# Neural-network predictions for real and hypothetical materials (not simulated directly)

When amorphous 52.6TeO₂·20.4Al₂O₃·11.2Bi₂O₃·15.8BaO is calculated with ML-r2SCAN with HSE06's shift (remark: a learned potential made the glass; this method failed a lab check), the estimated E_g (Tauc) is 3.79 eV.
When the Hf-terminated SrHfO₃(101) (orthorhombic perovskite type)–La(001) interface is calculated with ML-r2SCAN+rVV10 with HSE06 band edges, the Φ_Bn is 1.00 eV.
We ran ML-HSE06 + SOC on the In₀.₁₂₅Ga₀.₈₇₅As₀.₆₂₅Sb₀.₃₇₅/In₀.₁₈₇₅Al₀.₈₁₂₅As₀.₅₆₂₅Sb₀.₄₃₇₅ heterojunction on a (001) InP substrate (remark: this method failed a lab check) and found that its valence band offset (In₀.₁₂₅Ga₀.₈₇₅As₀.₆₂₅Sb₀.₃₇₅ relative to In₀.₁₈₇₅Al₀.₈₁₂₅As₀.₅₆₂₅Sb₀.₄₃₇₅) is 0.32 eV.
We ran ML-r2SCAN+rVV10 on GeO₂(101̄1) (P3₁21)/CdZnTe₂(100) (P4̄m2) [zincblende (110)] (remark: this method failed a lab check) and found that its work of separation per unit area is 0.85 J m⁻².
We ran ML-r2SCAN on a-ZrO₂ covered by HfMo (remark: a learned potential made the glass; this method failed a lab check) and found that its metal gate effective work function is 3.76 eV.
We ran ML-r2SCAN on Cr₃SnGe₂Ir₃O₁₈ (P1̄) and found that its estimated electronic band gap is 0.00 eV.
When a-Si₃₀As₃₀Te₄₀ is calculated with ML-r2SCAN+rVV10 (remark: a learned potential made the glass), the E-modulus is 23.2 GPa.
When the Cd–Be antisite pair in Be₄CdTe₅ (P3m1) (charge: 0) is calculated with ML-r2SCAN+rVV10, the E_f (close antisite pair) is -0.25 eV.
We ran ML-r2SCAN on C₁₀H₂₄GaN₃ (P2) and found that its directionally averaged lattice thermal conductivity κ_l at 300 K for a monoisotopic composition (Peierls–Boltzmann equation, r2SCAN) is 1.25 W/mK.
When Li₂VO₂ (Immm) is calculated with ML-r2SCAN+U, the effective hole mass is 7.7 m_e.
When a-Si₀.₆₃Al₀.₃₇O₀.₉₆₅N₀.₅₆₇ is calculated with an ML model of a learned potential, the mass density ρ_m is 2.75 g/cc.
We ran ML-r2SCAN on Ir₅Mg₃Si₂ (P2₁2₁2₁) and found that its formation energy is -0.63 eV/atom.
When NH₄H₂PO₂ (Cmme) is calculated with ML-r2SCAN and HSE06, the static dielectric constant is 4.49.
When the (110) surface of Sr2CaMoO6 (Fm-3m) is calculated with ML-r2SCAN, the ionization potential is 5.32 eV.
We ran ML-r2SCAN+rVV10 on the (1 1 0) facet of ZnGa₃Sb₄ (I4̄2m) and found that its surface energy per unit area is 0.65 J m⁻².
When a-Si₃₀C₃₉N₃₁ (2.854 g/cc) is calculated with ML-r2SCAN+rVV10 (remark: a learned potential made the glass), the formation energy is -0.24 eV/atom.
We ran ML-r2SCAN+rVV10 on CsCu₂IBrCl (P2₁/m) and found that its static dielectric constant is 6.7.
When Mg on Lu's site in LuTaO4 (C2/c) (in the growth that favours it most) is calculated with ML-r2SCAN with HSE06 band edges (remark: further charges may be stable), the energy of defect formation with the Fermi level at the gap centre is 0.37 eV.
When the CaZr₀.₅Ge₀.₅O₃/NaSbO₃ heterojunction on a (001) Sr₀.₅Pb₀.₅TiO₃ substrate is calculated with an ML model of a dielectric-dependent hybrid + SOC (remark: this method failed a lab check), the conduction band offset (NaSbO₃ relative to CaZr₀.₅Ge₀.₅O₃) is -3.73 eV.
When I4/mmm K2HgO2(001) on Cmc21 Zn2PN3(100) is calculated with ML-r2SCAN+rVV10 (remark: this method failed a lab check), the work of separation per unit area is 0.81 J m⁻².
We ran ML-r2SCAN+rVV10 on C4H5N2SCl (Cmcm) and found that its effective hole mass is 2.81 m_e.
We ran ML-r2SCAN on SrGe₃ (P6₃/mmc) and found that its estimated electronic band gap is 0.00 eV.
When the a-Ba₀.₇Sc₀.₃O₁.₁₅–monolayer WS₂ interface is calculated with ML-r2SCAN with hybrid band edges (remark: a learned potential made the glass; this method failed a lab check), the conduction band offset (Ba₀.₇Sc₀.₃O₁.₁₅ relative to WS₂) is 3.03 eV.
When the (0001) facet of Hf₃Sb₂N₂ (R3̄m) is calculated with ML-r2SCAN, the work function is 4.43 eV.